crystal, symmetry, case, method, remark, (1+/0) thermodynamic transition level above the valence band edge [eV]
AgCuGa2O4, P-6m2, Si on Ga's site, ML-HSE, further charges may be stable, 1.6
YGaO3, Pna21, Si dopant on a Ga site (Si_Ga), ML-HSE, further charges may be stable, 5.1
InCdAgS3, Cm, F dopant on a S site (F_S), ML-HSE, further charges may be stable, 1.2
TiZrO4, P2/c, Nb dopant on a Ti site (Nb_Ti), ML-DD-RSH-CAM, further charges may be stable, 4.3
NbAlO4, C2/m, H interstitial (H_i), ML-HSE, further charges may be stable, 4.1
MgTe, P63mc, F dopant on a Te site (F_Te), ML-DD-RSH-CAM, further charges may be stable, 2.8
TaScBa2O6, Fm-3m, Zr dopant on a Sc site (Zr_Sc), ML-r2SCAN with HSE06 band edges, further charges may be stable, 4.6
Al2GaAs3, Cc, interstitial Al (Al_i), ML-HSE, further charges may be stable, 2.1